Surrogate-model predictions

Within estimated r2SCAN+rVV10, R-3m PtCoO2(11-20) on P3121 IrGe4(10-11) is found to have a separation work of 2.23 J m-2.

Within estimated r2SCAN+rVV10, ErSb (100) deposited on Ta5N6 (0001) is found to have a separation work of 1.98 J m-2.

Within estimated r2SCAN+rVV10, Nb5Se4 (100) deposited on CuInS2 (101) (remark: this method failed a lab check: work of separation) is found to have a separation work of 0.64 J m-2.

Within estimated r2SCAN+rVV10, V3Sb (100) deposited on SrIn2O4 (001) (remark: this method failed a lab check: work of separation) is found to have a separation work of 1.95 J m-2.